Machine-learning estimates, not calculations

According to estimated r2SCAN meta-GGA, migration of the Re$_\text{C}$–V$_\text{C}$ pair in 4H-carborundum (charge state -1) has a migration barrier of 4.47 eV.
According to ML-estimated HSE06 hybrid DFT, a complex of Ag replacing Hf and Ta replacing Hf in monoclinic hafnium dioxide has a binding energy (positive if they attract) (Ag_Hf(-3) + Ta_Hf(0) → Ag_Hf–Ta_Hf(-3)) of 0.23 eV.